props['BRh₄']['ML-estimated formation enthalpy'] = '-0.14 eV/at.'

props['HfSeO [P4/nmm]']['ML-estimated band gap'] = '3.03 eV'